A fitted model's guesses for real and hypothetical materials (not calculations)

We ran ML-HSE06 + SOC on Al0.25Ga0.75Sb/Zn0.5625Mg0.4375Se0.125Te0.875 on GaSb(001) (remark: this method failed a lab check) and found that its hole barrier from the first layer into the second is 1.0 eV.
We ran ML-r²SCAN+D3 on amorphous Se₀.₃₃As₀.₂₅Ge₀.₁₉Te₀.₁₇Sb₀.₀₆ (remark: a learned potential made the glass) and found that its formation energy is 0.0 eV/atom.